Machine-learning estimates, not calculations

| crystal | space group | case | method | result |
|---|---|---|---|---|
| zinc-blende ZnS | F-43m | F on S's site next to Si on S's site | ML-HSE06 hybrid DFT | binding energy for E_F at the CBM (> 0 is attractive) 0.05 eV |
| GaSb | - | Sr_Ga–Nb_Ga | estimated HSE06 hybrid DFT | binding energy for E_F at midgap (> 0 is attractive) 0.03 eV |
| AlN | - | v_Al–Cl_N | ML-estimated HSE06 hybrid DFT | binding energy for E_F at the VBM (> 0 is attractive) 1.36 eV |
| zinc-blende SiGe | F-43m | As on Ge's site next to a vacancy of Si, an ordered alloy | ML-HSE06 hybrid DFT | binding energy for (As_Ge–v_Si)′ from As_Ge• + v_Si′′ (> 0 is attractive) 1.46 eV |
| GaAs | - | B_Ga–Al_Ga | surrogate HSE06 hybrid DFT | binding energy for E_F at the CBM (> 0 is attractive) -0.02 eV |
| monoclinic ZrO2 | P2_1/c | Cu_i–Cu_Zr | surrogate HSE06 hybrid DFT | binding energy for E_F at the CBM (> 0 is attractive) 0.42 eV |
| HfSiO4 | I4_1/amd | Zr_Hf–B_Si | estimated HSE06 hybrid DFT | binding energy for (B_Si–Zr_Hf)′′ from B_Si′ + Zr_Hf′ (> 0 is attractive) -0.26 eV |
| Ge | - | Na_i–As_Ge | surrogate HSE06 hybrid DFT | binding energy for (As_Ge–Na_i)× from As_Ge• + Na_i• + 2 e⁻ (> 0 is attractive) 0.11 eV |